Estimated by a model fitted to DFT

cubic V3Sb(110)/tetragonal BaHfN2(001) was studied in estimated r²SCAN+rVV10 (remark: this method failed a lab check: work of separation), where its work of separation equals 2.58 J m-2.
cubic TiPtSn(110)/cubic ZrO2(110) was studied in estimated r²SCAN+rVV10, where its work of separation equals 2.05 J m-2.
hexagonal MoN(10-10)/orthorhombic SrBi2Ta2O9(100) was studied in estimated r²SCAN+rVV10 (remark: this method failed a lab check: work of separation), where its work of separation equals 1.56 J m-2.
Within estimated r²SCAN+rVV10, hexagonal VB2(10-12)/cubic Ag(111) is found to have a work of separation of 2.41 J m-2.
Within estimated r²SCAN+rVV10, monoclinic Li3TaO4(001)/tetragonal Ba3TiS5(001) is found to have a work of separation of 0.9 J m-2.
Within estimated r²SCAN+rVV10, monoclinic Nb6C5(110)/orthorhombic Pd7Se4(010) is found to have a work of separation of 3.36 J m-2.
Within estimated r²SCAN+rVV10, cubic PbSe(111)/cubic InP(111)B is found to have a work of separation of 0.95 J m-2.
Within estimated r²SCAN+rVV10, hexagonal Ti2AlC(0001)/tetragonal AgInTe2(001) (remark: this method failed a lab check: work of separation) is found to have a work of separation of 2.99 J m-2.
cubic Mo3Al2C(100)/tetragonal PtS(101) was studied in estimated r²SCAN+rVV10 (remark: this method failed a lab check: work of separation), where its work of separation equals 2.9 J m-2.
Within estimated r²SCAN+rVV10, cubic NbIr3(110)/orthorhombic Sr2PdO3(001) (remark: this method failed a lab check: work of separation) is found to have a work of separation of 2.12 J m-2.
orthorhombic Pd2B(010)/tetragonal W5Si3(100) was studied in estimated r²SCAN+rVV10, where its work of separation equals 3.43 J m-2.
Within estimated r²SCAN+rVV10, trigonal NiTe2(0001)/cubic PrH2(110) is found to have a work of separation of 1.32 J m-2.
Im-3m Nb(111) on Pm-3n Nb3Ge(111) was studied in estimated r²SCAN+rVV10, where its work of separation equals 4.2 J m-2.
Within estimated r²SCAN+rVV10, cubic TiRu(110)/rhombohedral Cs2O(0001) (remark: this method failed a lab check: work of separation) is found to have a work of separation of 0.65 J m-2.
Within estimated r²SCAN+rVV10, monoclinic Li3TaO4(001)/tetragonal PrOBr(001) is found to have a work of separation of 0.41 J m-2.
Within estimated r²SCAN+rVV10, tetragonal Sn(110)/tetragonal CaCrO4(110) (remark: this method failed a lab check: work of separation) is found to have a work of separation of 0.45 J m-2.
Within estimated r²SCAN+rVV10, hexagonal MoC(10-10)/tetragonal LaCuOSe(100) (remark: this method failed a lab check: work of separation) is found to have a work of separation of 1.34 J m-2.
Within estimated r²SCAN+rVV10, P63/mmc Os(0001) on P63/mmc Nb2GaC(10-10) is found to have a work of separation of 2.92 J m-2.
cubic SiC2N4(100)/cubic Rb2S(111) was studied in estimated r²SCAN+rVV10, where its work of separation equals 0.62 J m-2.
cubic LiTl(110)/tetragonal Ga2AsP(112) [zincblende (110)] was studied in estimated r²SCAN+rVV10 (remark: this method failed a lab check: work of separation), where its work of separation equals 0.99 J m-2.
Within estimated r²SCAN+rVV10, Fm-3m Rb2Se(110) on I41/amd HfSiO4(101) is found to have a work of separation of 1.13 J m-2.
Within estimated r²SCAN+rVV10, hexagonal Ti5Si3(10-10)/monoclinic Lu2WO6(001) (remark: this method failed a lab check: work of separation) is found to have a work of separation of 3.54 J m-2.
Within estimated r²SCAN+rVV10, hexagonal MoP(10-10)/cubic ThP(100) is found to have a work of separation of 1.88 J m-2.
cubic HfW2(111)/tetragonal NbTe4(111) was studied in estimated r²SCAN+rVV10, where its work of separation equals 3.5 J m-2.